Machine-learning estimates for known or invented materials (not simulated directly):

Sc₂Zn₁₆Al (space group R3m, rhombohedral)
functional: ML-DFT (r2SCAN)
Poisson's ratio ν: 0.24